Source of all values: a machine-learned model estimating the named method's output, not calculations or measurements. Some random noise has been added.

The entry for the Cr interstitial at the interface between LaGe (relaxed from COD 7222537) and SiGe(100) (remark: an idealized interface) records the surrogate r²SCAN solute segregation energy (energy with the dopant at its preferred interface site less that with it in the semiconductor) as -1.72 eV.
Based on surrogate r²SCAN, the segregation energy (best interface site versus semiconductor bulk, negative values favour pile-up) for an interstitial C atom at the interface of SiGe(100) with an overlayer of NiAs (remark: an idealized interface) is estimated at -1.9 eV.
The table lists the surrogate r²SCAN relaxed work of separation (cost per unit area of detaching the film, with the impurity on the more favourable face) for the Ir(001)/RuB₂(110) junction incorporating 1.0e15 atoms/cm² of Cl (remark: not checked against measurements) as 0.7 J m-2.
Our surrogate HSE06 estimate of the binding energy of the complex (neutral pair from neutral constituents, energy cost of separating the pair) for the Sr–W complex (Sr_{Ge}–Wᵢ) in zinc-blende SiGe (No. 216, alloy in an ordered configuration) is 2.3 eV.
Question: For the S_i defect at an interface site in the Bi/Si(100) stack (remark: an idealized interface), what is the bulk-to-interface transfer energy (dopant energy at the best interface site minus that in the semiconductor) in surrogate r²SCAN? Answer: about -2.80 eV.
With exchange and correlation described by surrogate HSE06, the pair binding energy for neutral pair from neutral constituents (> 0 is attractive) for a tantalum–tellurium defect pair (Taᵢ–Te_Ge) in α-germanium is 1.1 eV.
The surrogate r2SCAN+rVV10 result for the work of separation after relaxation of the CuAu(101)-on-Ti-ended TiB₂(0001) interface carrying O at a dose of 1.3e15 cm^-2 (remark: this method has passed no lab check, and failed one on pairs that react) is 0.79 J m-2.
